Estimated by a model fitted to DFT

perovskite KMgH3 (110)/rhombohedral BiAlO3 (11-20) interface; surrogate r2SCAN+rVV10; work of separation: 2.2 J m-2